Machine-learning estimates, not calculations

| compound | theory | W_sep [J m⁻²] |
|---|---|---|
| Al(100)/HfGe2(010) interface | surrogate r2SCAN+rVV10 | 2.3 |